{"compound": "Cs2MgO4Si(530) surface", "space_group": "Cmc21, #36", "method": "ML-r²SCAN+U", "E_vac − E_VBM [eV]": 3.62}